Estimates, from a fitted model

ML-estimated Debye temperature [kelvins]
SnHg2Hf, 175
Ni0.95W0.05, 442
Y5Si6Ni13, 405
GaRh2Hf, 323
Co3Tl9Zr, 159
orthorhombic NiCrO [Pnma, No. 62], 425
Pb3AgCe5, 146
TaZrBi, 224